Machine-learning estimates, not calculations

According to ML-estimated r2SCAN+rVV10, the LaRu2(111)/MnPt(110) interface has a work of separation per unit area of 3 J/m^2. At the ML-estimated r2SCAN+rVV10 level, Im-3m W(110) on P-421m AgYTe2(100) (remark: this method failed a lab check: work of separation) shows a work of separation per unit area of 2 J/m^2. According to ML-estimated r2SCAN+rVV10, the Pt(100)/ZrC(100) interface has a work of separation per unit area of 4 J/m^2. At the ML-estimated r2SCAN+rVV10 level, the Ca(110)/SrBr2(001) interface (remark: this method failed a lab check: work of separation) shows a work of separation per unit area of 0.5 J/m^2. At the ML-estimated r2SCAN+rVV10 level, Li-terminated LiAlO2(101) covered by Cu3Au(111) (remark: this method failed a lab check: a work of adhesion's change between two substrates) shows an interface separation energy of 0.6 J/m^2. According to ML-estimated r2SCAN+rVV10, C-terminated W2C(110) covered by Pd(001) (remark: this method has passed no lab check, and failed one on pairs that react) has an interface separation energy of 3.6 J/m^2. At the ML-estimated r2SCAN+rVV10 level, CaWO4(112) covered by Sn(100) (remark: this method failed a lab check: a work of adhesion's change between two substrates) shows an interface separation energy of 0.5 J/m^2. At the ML-estimated r2SCAN+rVV10 level, the Ni3Sn4(100)/MoP(10-10) interface shows a work of separation per unit area of 2.6 J/m^2. According to ML-estimated r2SCAN+rVV10, R-3m MoB2(10-11) on Fm-3m Ag(111) has a work of separation per unit area of 2.5 J/m^2. According to ML-estimated r2SCAN+rVV10, the CoAsS(100)/MgAl2O4(100) interface has a work of separation per unit area of 1.6 J/m^2. According to ML-estimated r2SCAN+rVV10, the Ca4As2O(001)/CdTe(110) interface has a work of separation per unit area of 0.7 J/m^2. According to ML-estimated r2SCAN+rVV10, the Ru5Si3(010)/Nb3B2(100) interface has a work of separation per unit area of 4.7 J/m^2. According to ML-estimated r2SCAN+rVV10, the Ba4Ta2O9(0001)/KPrO2(0001) interface has a work of separation per unit area of 1 J/m^2. According to ML-estimated r2SCAN+rVV10, PbF2(111) covered by Pb(111) (remark: this method failed a lab check: a work of adhesion's change between two substrates) has an interface separation energy of 0.4 J/m^2. At the ML-estimated r2SCAN+rVV10 level, the Hf2Si(101)/Ti9Se2(100) interface shows a work of separation per unit area of 3.7 J/m^2. According to ML-estimated r2SCAN+rVV10, the Zr5Ge3(10-10)/InGaP2(112) [zincblende (110)] interface (remark: this method failed a lab check: work of separation) has a work of separation per unit area of 2.7 J/m^2. At the ML-estimated r2SCAN+rVV10 level, the Au(100)/CaO2(001) interface (remark: this method failed a lab check: work of separation) shows a work of separation per unit area of 0.8 J/m^2. At the ML-estimated r2SCAN+rVV10 level, the BaSnO3(100)/Mg3NF3(100) interface shows a work of separation per unit area of 3.3 J/m^2. According to ML-estimated r2SCAN+rVV10, P63/mmc Ti3SiC2(0001) on F-43m InP(111)A (remark: this method failed a lab check: work of separation) has a work of separation per unit area of 3.3 J/m^2. According to ML-estimated r2SCAN+rVV10, the Ba2ZnN2(001)/BaGeO3(001) interface has a work of separation per unit area of 0.7 J/m^2. According to ML-estimated r2SCAN+rVV10, the LaPt2(111)/Mo(100) interface has a work of separation per unit area of 3.2 J/m^2. At the ML-estimated r2SCAN+rVV10 level, the CsO(010)/WS2(0001) interface shows a work of separation per unit area of 0.4 J/m^2. At the ML-estimated r2SCAN+rVV10 level, Pm-3m TbHg(111) on R-3m Ba3Nb2O8(0001) (remark: this method failed a lab check: work of separation) shows a work of separation per unit area of 1.1 J/m^2. At the ML-estimated r2SCAN+rVV10 level, the CoSn2(100)/NdAlO3(0001) interface (remark: this method failed a lab check: work of separation) shows a work of separation per unit area of 0.6 J/m^2.